Machine-learning estimates, not calculations

Formula  Case  Functional  Result
HfO2  N_O bound to a nearest-neighbour O vacancy in charge state +3, monoclinic  estimated r2SCAN  hopping barrier for long-range diffusion 1.87 eV
4H-SiC  Fe_i defect directly beside substitutional B on the Si site  ML-estimated HSE06  pair binding energy for a Fermi level at the valence band's top 2.08 eV